Surrogate-model predictions for materials that may not exist (not calculations)

- Li5MnI8 (Cmmm): ML-r²SCAN+U elastic tensor component C12 12 GPa